ML estimates for materials that may not exist.

We ran ML-r²SCAN on Mg2ZnSe4 [I41/amd] (calculated at 300 K) and found that its isochoric heat capacity is 1.71 MJ/(m³ K). When Rb4In2S5 [P-1] is calculated with ML-HSE06, the estimated band gap with spin-orbit coupling is 3.14 eV.